Crystal; Symmetry; Functional; Remark; Maximum zone-center phonon frequency (no LO-TO splitting) [cm-1]
Mg3MnSnO5; R3m; ML-DFT-r2SCAN; without LO-TO splitting; 607
Hf6NS; R3c; ML-DFT-r2SCAN; without LO-TO splitting; 481
Cu3NbTe3S; R3m; ML-r2SCAN+rVV10; without LO-TO splitting; 402
NiIr3; Pm-3m; ML-DFT-r2SCAN; without LO-TO splitting; 209
ordered Ba0.6Ca0.4O; P1; ML-DFT-r2SCAN; without LO-TO splitting; 475
Mg2GeO4(SeO3); P21; ML-DFT-r2SCAN; without LO-TO splitting; 964
manaksite (KNaMnSi4O10); -; ML-r2SCAN+U; without LO-TO splitting; 1161
Y5Sc10Te3S12; P1; ML-DFT-r2SCAN; without LO-TO splitting; 338